At the ML-DFT (r2SCAN) level, the (010) surface of HfW2N4 (Pmc21) shows a r2SCAN Ead(CO) of -2.07 eV.